Machine-learning estimates, not calculations

estimated r2SCAN+rVV10 predicts that a film of tetragonal TiAl(110) on cubic HfN(100) has a work of separation of 2.18 J/m^2.
estimated r2SCAN+rVV10 predicts that a film of cubic RbF(100) on cubic CaF₂(110) has a work of separation of 0.45 J/m^2.
estimated r2SCAN+rVV10 predicts that Pna21 BiInO3(010) on Cmc21 BaZnF4(010) has a work of separation of 0.8 J/m^2.
estimated r2SCAN+rVV10 gives Fm-3m YSe(100) on P6/mmm LaGa2(10-12) a work of separation of 1.11 J/m^2.
estimated r2SCAN+rVV10 predicts that a film of cubic Cu₃NbSe₄(100) on cubic MgSe(100) has a work of separation of 0.82 J/m^2.
estimated r2SCAN+rVV10 predicts that C2/m TaAs2(20-1) on F-43m BeS(100) (remark: this method failed a lab check: work of separation) has a work of separation of 0.78 J/m^2.
estimated r2SCAN+rVV10 gives a film of orthorhombic SrGd₂O₄(001) on B1 MgO(100) a work of separation of 0.64 J/m^2.
estimated r2SCAN+rVV10 gives a film of hexagonal ZnO(101̄0) on monoclinic InNbO₄(010) a work of separation of 1.78 J/m^2.
estimated r2SCAN+rVV10 gives a film of orthorhombic Cu₂GeTe₃(101) on orthorhombic InS(101) (remark: this method failed a lab check: work of separation) a work of separation of 0.65 J/m^2.
estimated r2SCAN+rVV10 gives a film of orthorhombic TiSi(110) on cubic Ta₃Al₂C(100) a work of separation of 3.54 J/m^2.
estimated r2SCAN+rVV10 predicts that a film of cubic ZrMo₂(110) on cubic LaMg₂(110) has a work of separation of 2.81 J/m^2.
estimated r2SCAN+rVV10 gives a film of cubic Mo₃Ge(100) on CsCl-type YAg(100) a work of separation of 3.45 J/m^2.
estimated r2SCAN+rVV10 gives a film of α-SeO₂(100) on rhombohedral IrF₃(0001) a work of separation of 0.99 J/m^2.
estimated r2SCAN+rVV10 predicts that a film of tetragonal Pt₂Si(100) on MAX-phase V₂GaC(0001) has a work of separation of 4.67 J/m^2.
estimated r2SCAN+rVV10 gives Pm-3m ThRh3(100) on Pa-3 RuS2(100) (remark: this method failed a lab check: work of separation) a work of separation of 3.06 J/m^2.
estimated r2SCAN+rVV10 gives Pbcn W2C(101) on P213 PtAl(111) a work of separation of 4.4 J/m^2.